Estimated by a model fitted to DFT

Compound	Symmetry	System	Functional	Neutral binding energy [eV]
2H-MoS2	P63/mmc	Fe_i-Li_i complex	ML-estimated HSE06	0.1